A fitted model's guesses.

We ran ML-r2SCAN with HSE06 band edges on the point defect Se_Cd in Cd3Se2S (Cc) (remark: further charges may be stable) and found that its trap level Et − Ev (1+/0) is 0.6 eV.
When P on S's site in La2Te2S (Cmc21) is calculated with ML-HSE (remark: further charges may be stable), the trap level Et − Ev (1+/0) is 0.2 eV.
When the point defect Al_Be in Be7CdHgSe9 (C2) is calculated with ML-r2SCAN with HSE06 band edges (remark: further charges may be stable), the trap level Et − Ev (1+/0) is 2.8 eV.
We ran ML-HSE on the point defect Mg_Cu in Cu2SiSe3 (Cc) (remark: further charges may be stable) and found that its trap level Et − Ev (1+/0) is 1.4 eV.
We ran ML-DD-RSH-CAM on the point defect As_Al in Al4AsP3 (P-43m) (remark: further charges may be stable) and found that its trap level Et − Ev (1+/0) is 1.5 eV.
When Cl on O's site in BaMoO4 (I41/a) is calculated with ML-HSE (remark: further charges may be stable), the trap level Et − Ev (1+/0) is 3.6 eV.
When the point defect S_O in Si5O(PO4)6 (R-3) is calculated with ML-HSE (remark: further charges may be stable), the trap level Et − Ev (1+/0) is 1.1 eV.
When the point defect Li_i in Ca6TiO8 (Fm-3m) is calculated with ML-r2SCAN with HSE06 band edges (remark: further charges may be stable), the trap level Et − Ev (1+/0) is 4.4 eV.
We ran ML-r2SCAN with HSE06 band edges on the point defect Se_Cs in Cs6CdSe4 (P63mc) (remark: further charges may be stable) and found that its trap level Et − Ev (1+/0) is 0.8 eV.
We ran ML-HSE on the point defect F_Te in MgHg3Te4 (P-43m) (remark: further charges may be stable) and found that its trap level Et − Ev (1+/0) is 0.8 eV.
We ran ML-HSE on the point defect In_Cd in NaCd2GaSe4 (I-42m) (remark: further charges may be stable) and found that its trap level Et − Ev (1+/0) is 2.0 eV.
When the point defect Fe_Mg in CaMg2Bi2 (P-3m1) is calculated with ML-r2SCAN+rVV10 with HSE06 band edges (remark: further charges may be stable), the trap level Et − Ev (1+/0) is 0.0 eV.